Rh2Sn on CdTe(001) by ML-r2SCAN meta-GGA => energy per unit interface area 0.76 J/m2
ZnSe(001) with a Pt7Cu overlayer by ML-r2SCAN meta-GGA => energy per unit interface area 0.96 J/m2
Sc3RuC4 on Ga2AsP(110) by ML-r2SCAN meta-GGA => energy per unit interface area -0.13 J/m2
YIr on GaAs(001) by ML-r2SCAN meta-GGA => energy per unit interface area -0.24 J/m2
Fe3Si on Si(001), with segregated C by ML-r2SCAN meta-GGA => energy per unit interface area 2.24 J/m2
6H-SiC(0001) with a LaZn4 overlayer by ML-r2SCAN meta-GGA => energy per unit interface area 1.74 J/m2
Si(111) with a HfOs overlayer, with segregated Ga by ML-r2SCAN meta-GGA => energy per unit interface area 0.93 J/m2
AlAs(001) with a HfSi overlayer by ML-r2SCAN meta-GGA => energy per unit interface area 1.14 J/m2
β-Ga2O3(001) with a ScB2 overlayer by ML-r2SCAN meta-GGA => energy per unit interface area -1.56 J/m2
ZnO(000-1) with an YRh5 overlayer by ML-r2SCAN meta-GGA => energy per unit interface area -1.06 J/m2
In2AsP(110) with a VB2 overlayer by ML-r2SCAN meta-GGA => energy per unit interface area 1.63 J/m2
β-Ga2O3(001) with a ZrNi3 overlayer by ML-r2SCAN meta-GGA => energy per unit interface area -0.31 J/m2
InP(001) with a TiAl overlayer by ML-r2SCAN meta-GGA => energy per unit interface area -0.03 J/m2
GaSb(110) with a PdCu3 overlayer by ML-r2SCAN meta-GGA => energy per unit interface area 0.42 J/m2
GaP(110) with a K overlayer by ML-r2SCAN meta-GGA => energy per unit interface area 0.10 J/m2
GaAs(001) with a LaIr2 overlayer by ML-r2SCAN meta-GGA => energy per unit interface area 0.08 J/m2
Si(110) with a Ti5Sn3 overlayer, with segregated As by ML-r2SCAN meta-GGA => energy per unit interface area -0.15 J/m2
NbAu2 on ZnS(110) by ML-r2SCAN meta-GGA => energy per unit interface area 1.17 J/m2
ZnO(10-10) with a HfAl3 overlayer by ML-r2SCAN meta-GGA => energy per unit interface area -2.36 J/m2
3C-SiC(110) with a Ti2Ga overlayer by ML-r2SCAN meta-GGA => energy per unit interface area 1.44 J/m2
Ti2Cu3 on AlN(10-10) by ML-r2SCAN meta-GGA => energy per unit interface area 1.62 J/m2
Si(110) with a RuO2 overlayer, with segregated Ga by ML-r2SCAN meta-GGA => energy per unit interface area -4.91 J/m2
CdTe(001) with a ScNi2 overlayer by ML-r2SCAN meta-GGA => energy per unit interface area 0.38 J/m2
AlGaAs2(110) with a TaPd2 overlayer by ML-r2SCAN meta-GGA => energy per unit interface area 0.68 J/m2